{"formula": "Li2MnSn3O8", "sg": "I4/mmm", "xc": "ML-r²SCAN+U", "Pugh's ratio B/G": 2.05}
{"formula": "V3MoCr4", "sg": "Pmmm", "xc": "ML-r2SCAN meta-GGA", "Pugh's ratio B/G": 2.00}